thallium gallium antimonide Tl5Ga2Sb2 (Cmce), (100) slab by an ML model of the study of adsorption in HSE06 (starting from r2SCAN's structures) → Ead of O using HSE06 1.0 eV
Fe2BGa (Pmm2), (111) surface by ML-DFT-r2SCAN → energy of adsorption of NH3 (r²SCAN meta-GGA) -0.9 eV
bismuth nickel selenide BiNiSe (P2_13), (201) slab by ML-DFT-r2SCAN → energy of adsorption of NH3 (r²SCAN meta-GGA) -0.8 eV
intermetallic NiAu2Sn6 (P4bm), (112) slab by ML-RPBE → energy of carbon adsorption with the revised Perdew–Burke–Ernzerhof (RPBE) functional 3.9 eV
intermetallic Pt5Al (Cmmm), (100) slab by an ML model of the study of adsorption in HSE06+D4 (starting from r2SCAN's structures) → HSE06+D4 adsorption energy of hydrogen -0.9 eV
cobalt aluminum germanide Co2AlGe2 (P-3m1), (0001) slab by an ML model of the study of adsorption in HSE06 (starting from r2SCAN's structures) → Ead of H using HSE06 -0.1 eV
calcium hafnium sulfide Ca2Hf3S8 (Pbam), (201) slab by an ML model of the study of adsorption in HSE06 (starting from r2SCAN's structures) → Ead of S using HSE06 0.2 eV
bismuth magnesium manganese oxide Bi2MgMnO6 (P2_1/c), (120) slab by an ML model of the study of adsorption in HSE06 (starting from r2SCAN's structures) → H2O adsorption energy (HSE06) -0.9 eV
barium actinium aluminum oxide Ba6Ac2Al4O15 (P2/c), (10-1) slab by an ML model of the study of adsorption in HSE06+D4 (starting from r2SCAN's structures) → HSE06+D4 adsorption energy of sulfur -0.8 eV
AgNa4 (R-3m), (0001) surface by ML-RPBE → energy of hydrogen adsorption with the revised Perdew–Burke–Ernzerhof (RPBE) functional 0.0 eV
dysprosium plutonium oxide DyPuO4 (C2/c), (010) slab by ML-RPBE → energy of hydrogen adsorption with the revised Perdew–Burke–Ernzerhof (RPBE) functional -0.7 eV
intermetallic PtBi (P6_3/mmc), (10-11) slab by an ML model of the study of adsorption in HSE06+D4 (starting from r2SCAN's structures) → energy of adsorption of CO from the D4-corrected HSE06 hybrid functional -1.2 eV